Estimated by a model fitted to DFT

estimated hybrid DFT (HSE06) predicts that Ba on Hf's site next to interstitial Co in monoclinic HfO2 (P21/c) has a binding energy (positive if they attract) (Fermi level at the host's own trapped hole's level) of -0.24 eV.